Task: estimate the ML-r2SCAN+U result for Be3Mn2O7 in I4/mmm (remark: without LO-TO splitting).
Answer: highest-frequency Γ mode without LO–TO splitting 906 cm^-1

Q: What does ML-r²SCAN give for Ca3SbGaO3 in P63/mmc?
A: The shear modulus of elasticity is 43.6 GPa.

Q: What does an ML model of a learned potential give for glassy Ge0.79La0.21O1.111N0.523?
A: The specific mass is 4.62 g/cm³.

Q: What does ML-HSE give for NbMoTe2Cl6O3F7 in P-1?
A: The estimated band gap Eg is 3.77 eV.

Q: What does ML-r²SCAN give for glassy MgSiOxNy (Mg:Si = 94:6, O:N = 88:12) (remark: a learned potential made the glass)?
A: The low-frequency dielectric constant is 10.0.

Q: What does ML-HSE06 + SOC give for In0.875Al0.125P/In0.6875Al0.3125As on InP(110) (remark: this method failed a lab check)?
A: The valence band lineup (In0.875Al0.125P measured from In0.6875Al0.3125As) is -0.41 eV.

Task: estimate the ML-r2SCAN+rVV10 with HSE06 band edges result for hexagonal HfB2 (0001)/cubic SiC2N4 (111) (remark: this method failed a lab check).
Answer: Schottky barrier to the conduction band 2.63 eV

Task: estimate the ML-r2SCAN+U result for CaNb4VO12 in P1.
Answer: formation energy from the elements -2.98 eV per atom

Task: estimate the ML-r²SCAN result for Y6Ni2Ge7Pt7 in I-43m.
Answer: estimated band gap Eg 0.00 eV

Q: What does ML-HSE give for the (11-20) facet of Be3AlN3 in R3m (from the bulk band edges)?
A: The ionization potential (IP) is 6.35 eV.

Q: What does ML-r2SCAN+rVV10 give for glassy 70.1HfO2-22.1Y2O3-7.8Al2O3 (mol%) (remark: a learned potential made the glass)?
A: The gravimetric density is 7.46 g/cm³.

Task: estimate the ML-DD-RSH-CAM result for the phosphorus vacancy (VP) in CsLi2MgCdSn2P5 in R3c (remark: further charges may be stable).
Answer: charge-state transition level (0/−) referenced to the VBM 1.18 eV

Q: What does ML-r2SCAN+rVV10 with HSE06 band edges give for 4H SiC(0001)A on P42/mnm CoF2(101)?
A: The valence band lineup (SiC measured from CoF2) is 1.03 eV.

Q: What does ML-r2SCAN+rVV10 give for a dilute Mn solute in P in Cmce?
A: The solution energy relative to the elemental solute is 0.64 eV.

Task: estimate the ML-r²SCAN result for glassy 59.2SiO2-23.2La2O3-17.6Al2O3 (mol%) (remark: a learned potential made the glass).
Answer: formation energy -3.28 eV per atom

Q: What does ML-r2SCAN+rVV10 give for bilayer ThNBr (remark: this method failed a lab check)?
A: The energy per unit area required to separate the layers is 0.368 J m⁻².